Estimates, from a fitted model

Table. ML-estimated Debye characteristic temperature [K].
LaGe3Ru (I4mm, tetragonal) 299
SiNiPd2 (Fm-3m) 355
In3Fe9O2 312
Fe6Si2B 519
Ni0.18Au0.82 189
Sr2ReInO6 401
ZrSb2S7 233
Ge0.0997Sn0.8973Se 189
Sr2CuTe0.16W0.84O6 366
Li3Si2 538
Cu6Mo6C 421
TiV2 293
ScSiTe3 193
Mn2.66Ir0.01Rh4.99B2 353
Cs5Mo2Cl13 139
Co0.65Fe0.35 447